Estimates from a network trained on simulations

[ML-r2SCAN+U] SrBiCoSbO6 in Pc: pressure derivative of the band gap = -8 meV/GPa
[ML-r²SCAN] Fr3CsF4 in Cmmm: r2SCAN E_g w/o SOC = 5.10 eV